At the ML-r2SCAN+rVV10 level, Ta4AsIr2Se13 (P6/mmm) shows a shear elastic modulus of 24.9 GPa.
At the ML-r2SCAN+rVV10 level, Cs8As2Te (Immm) shows a shear elastic modulus of 5.9 GPa.
At the ML-r²SCAN level, hexagonal TlTa₃₆Si₁₇C₁₈ (P6̄m2, #187) shows a shear elastic modulus of 118 GPa.
According to ML-r2SCAN+rVV10, orthorhombic ordered Sr₀.₈Ca₀.₂Te (Pbam, #55) has a shear elastic modulus of 22.9 GPa.